{"formula": "Bi2Se3", "sg": "C2/m", "case": "neutral selenium monovacancy, under selenium-rich conditions", "xc": "ML-r²SCAN+rVV10", "unrelaxed defect formation energy [eV]": 2.02}
{"formula": "Mg2Fe3ScS8", "sg": "C2/m", "case": "neutral scandium monovacancy, under scandium-rich conditions", "xc": "ML-DFT-r2SCAN", "unrelaxed defect formation energy [eV]": 8.4}
{"formula": "BaZnGe", "sg": "P63/mmc", "case": "neutral Zn vacancy, Zn-rich", "xc": "ML-DFT-r2SCAN", "unrelaxed defect formation energy [eV]": 1.36}
{"formula": "C8O8CdN6S2", "sg": "P21/c", "case": "neutral O vacancy, O-rich", "xc": "ML-r²SCAN+rVV10", "unrelaxed defect formation energy [eV]": 2.27}
{"formula": "Mg3Nb3IrPb12", "sg": "Pm-3n", "case": "neutral iridium monovacancy, under iridium-rich conditions", "xc": "ML-DFT-r2SCAN", "unrelaxed defect formation energy [eV]": 1.64}
{"formula": "Sc4CuC2", "sg": "Cmcm", "case": "neutral copper monovacancy, under copper-rich conditions", "xc": "ML-DFT-r2SCAN", "unrelaxed defect formation energy [eV]": 1.16}
{"formula": "Ta4Ti4MoC8", "sg": "P1", "case": "neutral carbon monovacancy, under carbon-rich conditions", "xc": "ML-DFT-r2SCAN", "unrelaxed defect formation energy [eV]": 1.27}
{"formula": "Y2S3", "sg": "P-1", "case": "neutral yttrium monovacancy, under yttrium-rich conditions", "xc": "ML-r²SCAN+rVV10", "unrelaxed defect formation energy [eV]": 10.3}
{"formula": "CaRu2As2", "sg": "I4/mmm", "case": "neutral calcium monovacancy, under calcium-rich conditions", "xc": "ML-DFT-r2SCAN", "unrelaxed defect formation energy [eV]": 3.16}
{"formula": "Tl2OsO5", "sg": "P63/m", "case": "neutral thallium monovacancy, under thallium-rich conditions", "xc": "ML-DFT-r2SCAN", "unrelaxed defect formation energy [eV]": 2.21}
{"formula": "Tm2Ti12P7", "sg": "P-6", "case": "neutral Ti vacancy, Ti-rich", "xc": "ML-DFT-r2SCAN", "unrelaxed defect formation energy [eV]": 2.06}
{"formula": "OsV8", "sg": "I4/mmm", "case": "neutral osmium monovacancy, under osmium-rich conditions", "xc": "ML-DFT-r2SCAN", "unrelaxed defect formation energy [eV]": 4.08}
{"formula": "K4La3GdTe8", "sg": "R-3m", "case": "neutral lanthanum monovacancy, under lanthanum-rich conditions", "xc": "ML-r²SCAN+rVV10", "unrelaxed defect formation energy [eV]": 8.0}
{"formula": "BaSrSeSCl2", "sg": "C2/c", "case": "neutral Cl vacancy, Cl-rich", "xc": "ML-r²SCAN+rVV10", "unrelaxed defect formation energy [eV]": 4.69}
{"formula": "Be3Al2Si3O12", "sg": "Ia-3d", "case": "neutral oxygen monovacancy, under oxygen-rich conditions", "xc": "ML-DFT-r2SCAN", "unrelaxed defect formation energy [eV]": 7.3}
{"formula": "Lu2O3", "sg": "C2/m", "case": "neutral lutetium monovacancy, under lutetium-rich conditions", "xc": "ML-DFT-r2SCAN", "unrelaxed defect formation energy [eV]": 15.3}
{"formula": "V3Ta3C5", "sg": "P63/mmc", "case": "neutral Ta vacancy, Ta-rich", "xc": "ML-DFT-r2SCAN", "unrelaxed defect formation energy [eV]": 5.2}
{"formula": "CuPS", "sg": "P21/c", "case": "neutral copper monovacancy, under copper-rich conditions", "xc": "ML-DFT-r2SCAN", "unrelaxed defect formation energy [eV]": 0.66}
{"formula": "Be3SrRhO6", "sg": "R-3c", "case": "neutral oxygen monovacancy, under oxygen-rich conditions", "xc": "ML-DFT-r2SCAN", "unrelaxed defect formation energy [eV]": 4.65}
{"formula": "Zr2O", "sg": "P-3m1", "case": "neutral oxygen monovacancy, under oxygen-rich conditions", "xc": "ML-DFT-r2SCAN", "unrelaxed defect formation energy [eV]": 6.0}
{"formula": "Ag2TiO3", "sg": "P21/m", "case": "neutral oxygen monovacancy, under oxygen-rich conditions", "xc": "ML-DFT-r2SCAN", "unrelaxed defect formation energy [eV]": 4.03}
{"formula": "Mg2ZrO4", "sg": "P4122", "case": "neutral O vacancy, O-rich", "xc": "ML-DFT-r2SCAN", "unrelaxed defect formation energy [eV]": 7.0}
{"formula": "V3P4", "sg": "P-31m", "case": "neutral vanadium monovacancy, under vanadium-rich conditions", "xc": "ML-DFT-r2SCAN", "unrelaxed defect formation energy [eV]": 3.39}
{"formula": "V4CTe5", "sg": "C2/m", "case": "neutral tellurium monovacancy, under tellurium-rich conditions", "xc": "ML-DFT-r2SCAN", "unrelaxed defect formation energy [eV]": 1.98}
{"formula": "CaRu2Sb2", "sg": "I4/mmm", "case": "neutral calcium monovacancy, under calcium-rich conditions", "xc": "ML-DFT-r2SCAN", "unrelaxed defect formation energy [eV]": 3.12}
{"formula": "Hf5Mg3N", "sg": "P63/mcm", "case": "neutral nitrogen monovacancy, under nitrogen-rich conditions", "xc": "ML-DFT-r2SCAN", "unrelaxed defect formation energy [eV]": 4.12}
{"formula": "Ti6PdCu3", "sg": "P21/m", "case": "neutral Ti vacancy, Ti-rich", "xc": "ML-DFT-r2SCAN", "unrelaxed defect formation energy [eV]": 2.13}
{"formula": "MnNiGe", "sg": "P4/nmm", "case": "neutral Mn vacancy, Mn-rich", "xc": "ML-DFT-r2SCAN", "unrelaxed defect formation energy [eV]": 1.26}
{"formula": "NiAg4TaS8", "sg": "R3m", "case": "neutral nickel monovacancy, under nickel-rich conditions", "xc": "ML-DFT-r2SCAN", "unrelaxed defect formation energy [eV]": 2.26}
{"formula": "RbCsSe", "sg": "Pnma", "case": "neutral Se vacancy, Se-rich", "xc": "ML-r²SCAN+rVV10", "unrelaxed defect formation energy [eV]": 4.63}
{"formula": "Sr2ScAlO5", "sg": "Ima2", "case": "neutral Al vacancy, Al-rich", "xc": "ML-DFT-r2SCAN", "unrelaxed defect formation energy [eV]": 13.6}
{"formula": "CuAs2O6", "sg": "P-1", "case": "neutral copper monovacancy, under copper-rich conditions", "xc": "ML-DFT-r2SCAN", "unrelaxed defect formation energy [eV]": 5.8}